In0.125Al0.6875Ga0.1875N/AlGaN (87.5% Al) heterojunction grown on GaN(0001) by ML-HSE06 + SOC (remark: this method failed a lab check) -> conduction-band offset (Al0.875Ga0.125N minus In0.125Al0.6875Ga0.1875N) 0.75 eV
a-Mg61Al20Ni19 by ML-r²SCAN (remark: a learned potential made the glass) -> mass per unit volume 2.86 g cm⁻³
NbO4Sb [I41md] by ML-r²SCAN -> effective hole mass 0.91 m₀
YCuS2 [C2/m] by ML-r²SCAN (remark: without LO-TO splitting) -> highest phonon wavenumber at q = 0 (without LO–TO splitting) 337 cm^-1
TiSb2 [C2/m] by ML-r²SCAN (remark: without LO-TO splitting) -> highest phonon wavenumber at q = 0 (without LO–TO splitting) 259 cm^-1
AgGa(SO3)2 [Pnma] by ML-r²SCAN -> effective hole mass 4.7 m₀
amorphous SiO2/HfO2 with an oxide layer of 75% La and 25% Nb by ML-r²SCAN (remark: a learned potential made the glass; this method failed a lab check; the HfO2 is largely crystalline) -> Vt shift -0.504 V
CFe2MgSi [Cmcm], (1 1 2)-oriented surface by ML-RPBE -> N adsorption energy (RPBE) -0.62 eV